Machine-learning estimates, not calculations

When diffusion of interstitial C in cubic ZnTe (space group F-43m) (zinc-blende, charge state -2) is calculated with ML-predicted r²SCAN, the migration barrier is 0.85 eV.
When diffusion of interstitial Ge in hexagonal BN (space group P63/mmc) (hexagonal, charge state -2) is calculated with ML-estimated HSE, the migration barrier is 0.67 eV.
We ran estimated r²SCAN on diffusion of interstitial S in cubic Cu2O (space group Pn-3m) (cuprite, charge state +2) and found that its migration barrier is 0.91 eV.
When Te migration by the vacancy mechanism in TaN (space group P-6m2) (WC-type, on Ta's site, paired with a vacancy of Ta) is calculated with surrogate r²SCAN, the migration barrier is 3.76 eV.